Learned estimates of DFT results for real and hypothetical materials (not simulated directly):

At the ML-r2SCAN level, Li2CaTiAgAs3 (space group No. 122) shows a hole effective mass mp* of 0.59 m0. At the ML-r2SCAN+rVV10 level, C16H40Br6Mg4O5 (space group No. 82) shows a hole effective mass mp* of 14.1 m0.